Properties predicted by machine learning for known or invented materials

Compound  Space group  Theory  Result
Y2MgTa3Fe18  P-3m1  ML-DFT-r2SCAN  plasma frequency 2.35 eV
YInPdAl2  I-4m2  ML-DFT-r2SCAN  plasma frequency 5.17 eV
LaPtAu  Cmcm  ML-DFT-r2SCAN  plasma frequency 3.80 eV
KYbF3  Pm-3m  ML-DFT-r2SCAN  plasma frequency 1.04 eV
Mg3In  P63/mmc  ML-DFT-r2SCAN  plasma frequency 6.53 eV
Y8Pt3PTe4  P-3m1  an ML model of the bands' velocities (r2SCAN, with PBEsol's spin-orbit correction)  plasma energy in r2SCAN 2.16 eV
NbCoAl5  P4/mmm  ML-DFT-r2SCAN  plasma frequency 4.77 eV
La2Lu3Cu3Ir4  Cmcm  ML-r2SCAN, from the Fermi surface  mean plasma frequency 2.74 eV
Y2Al4GePd3  P42/mnm  ML-DFT-r2SCAN  plasma frequency 4.54 eV
Ca15GdInMo9O5  Cmc21  ML-DFT-r2SCAN  plasma frequency 1.68 eV
La4GeSbN  Cmcm  ML-DFT-r2SCAN  plasma frequency 2.12 eV
Ca4AlCuAu2  C2/c  ML-DFT-r2SCAN  plasma frequency 3.05 eV
Sr6MgIn  I4/mmm  ML-DFT-r2SCAN  plasma frequency 2.74 eV
La2RhPtGa4  Amm2  ML-DFT-r2SCAN  plasma frequency 3.80 eV
MgNiPd6  P4/mmm  ML-DFT-r2SCAN  plasma energy in r2SCAN 4.79 eV
La4Zn3Co  R-3m  ML-DFT-r2SCAN  plasma frequency 3.32 eV
La2Yb2Te5  Pmc21  ML-r2SCAN+rVV10  plasma frequency 0.34 eV
Ba6Cr2Al  Fmmm  ML-r2SCAN+rVV10  plasma frequency 1.80 eV
Ca2YCuAg7Ru  Pm-3  ML-DFT-r2SCAN  plasma frequency 3.26 eV
CuCr4S8  F-43m  ML-r2SCAN, from the Fermi surface  mean plasma frequency 1.79 eV
HfGe7  Fm-3m  ML-DFT-r2SCAN  plasma frequency 4.50 eV
V2RhPd3  Pmm2  ML-DFT-r2SCAN  plasma frequency 3.18 eV
Sc7NbZnAs14Pd22  Cmmm  ML-DFT-r2SCAN  plasma frequency 2.57 eV
ScMgAl2  Cmcm  ML-DFT-r2SCAN  plasma frequency 4.12 eV
Po2Co3Ga  Pmm2  ML-DFT-r2SCAN  plasma frequency 2.49 eV
La2SiTe  P63/mmc  ML-r2SCAN+rVV10  plasma frequency 0.82 eV
BaNi2Ga  R-3m  ML-DFT-r2SCAN  plasma frequency 4.27 eV
NbMn2Pd9  P4/mmm  ML-DFT-r2SCAN  plasma frequency 3.50 eV
LiZr7Zn14In7Au28  R-3m  ML-DFT-r2SCAN  plasma frequency 3.70 eV
PtFeSn  F-43m  ML-DFT-r2SCAN  plasma frequency 5.88 eV
Ba2ZnAl  P4/mmm  ML-DFT-r2SCAN  plasma frequency 3.95 eV
ordered Ba0.75Sr0.25Al0.25Ga0.75  P2/m  ML-DFT-r2SCAN  plasma frequency 2.10 eV